Sr2SiSbO6 (space group P2_1/c, No. 14) by ML-r2SCAN → mean phonon frequency 343 cm-1
Mn3HfO8 (space group R-3m, No. 166) by ML-r2SCAN+U+rVV10 → mean phonon frequency 423 cm-1
ZnSO3 (space group Pnma, No. 62) by ML-r2SCAN → mean phonon frequency 406 cm-1
Na2Sn2S3 (space group Amm2, No. 38) by ML-r2SCAN+rVV10 → mean phonon frequency 156 cm-1
bismuth(I) chloride (space group C2/m, No. 12) by ML-r2SCAN+rVV10 → mean phonon frequency 109 cm-1
Lu3Co2CuB4O14 (space group P4_2nm, No. 102) by ML-r2SCAN → mean phonon frequency 485 cm-1
MnPH5CO4 (space group R3m, No. 160) by ML-r2SCAN+rVV10 → mean phonon frequency 953 cm-1
Rb6Ga3BP6 (space group Ibam, No. 72) by ML-r2SCAN+rVV10 → mean phonon frequency 184 cm-1